Values estimated by a neural network for known or invented materials.

Calculations on Ti4FePd3 [P4/mmm] with ML-r²SCAN yield a visible light transmittance of a 10 nm film of 28.5 %.
With ML-r²SCAN, we obtain for IrLa5Ru2 [Pbam] a visible light transmittance of a 10 nm film of 20.7 %.